Estimates, from a fitted model

For each compound: ML-estimated formation enthalpy per atom [eV per atom]; ML-estimated volume per atom [Å³]
K2RuF6 (potassium ruthenium fluoride) -2.57, 14.97
YbH3 (P-3c1) -0.52, 9.37
Pt3N (platinum nitride) (No. 167) 0.25, 13.48
TaSb3 (tantalum antimonide) -0.22, 23.6
Cs2NaCeBr6 -2.16, 37.7
Na3Ho2F9 (sodium holmium fluoride) -3.85, 12.87
Sm2S17 (samarium sulfide) -0.65, 24.3
Sr4Ni0.24Zn2.76F14 -3.53, 13.76
Cu8SnTe6 -0.17, 22.3
Al0.94B0.06H1.92 -0.04, 10.95
Fe3N0.935O0.165 -0.15, 10.50
NaNdBr4 -2.10, 31.5
K2SnF6 (potassium tin fluoride) -2.98, 15.23
Cs2BiSb2F11 -2.56, 18.94
Ir3Tm -0.61, 16.49
PdPb intermetallic -0.36, 20.9
Mn2Si (manganese silicide) -0.33, 11.91
La2Sb2H4C5O5 -1.15, 14.02
NaTe2 -0.51, 32.4
Ag3As (silver arsenide) 0.03, 17.70
KSrF3 (potassium strontium fluoride) -3.69, 18.83
ScCl2 (scandium chloride) -2.21, 23.3
OsSi3 -0.18, 13.79
RbGeI5 -0.69, 43.1
Pr2Cu2O5 (praseodymium copper oxide) -2.43, 12.51
TiC0.68O0.32 -1.61, 10.24
Zr3Sb (zirconium antimonide) -0.63, 22.4
LiBrF4 -1.67, 14.21
CaNi2Sn -0.38, 17.80
TlSb3IO4F7 -1.86, 17.69
AlH2 (aluminum hydride) 0.00, 11.37
YbSiGe4 -0.29, 20.0